Estimated by a model fitted to DFT

Fm-3m Al(111) on Pm-3m VTc(111) by ML-predicted r²SCAN+rVV10 => work of separation 4.71 J/m²
C2221 BaNb2O6(010) on I-42d CuAlS2(110) by ML-predicted r²SCAN+rVV10 => work of separation 1.13 J/m²
hexagonal C(0001) grown on high-temperature BaGeO₃(001) by ML-predicted r²SCAN+rVV10 (remark: this method failed a lab check: work of separation) => work of separation 0.36 J/m²
C2/m Sr2Ru3O10(100) on I4/mmm BaO2(110) by ML-predicted r²SCAN+rVV10 (remark: this method failed a lab check: work of separation) => work of separation 1.01 J/m²